Estimated by a model fitted to DFT

ML-r²SCAN+rVV10 run on P21/m Pt6Si5(001) on Fm-3m PbS(110) (remark: this method failed a lab check: work of separation) finished: work of separation W_sep = 1.25 J/m2
ML-r²SCAN+rVV10 run on SrSi6N8(010) (Imm2) with a Hf(0001) (P63/mmc) overlayer (remark: this method failed a lab check: work of separation) finished: work of separation W_sep = 3.45 J/m2
ML-r²SCAN+rVV10 run on Li(110) (Im-3m) with a TaRu(111) (P4/mmm) overlayer finished: work of separation W_sep = 2.83 J/m2
ML-r²SCAN+rVV10 run on Fe(110)/TiSi-terminated Mn5Si3-type Ti5Si3(10−11) interface (remark: this method has passed no lab check, and failed one on pairs that react) finished: work of separation W_sep = 3.69 J/m2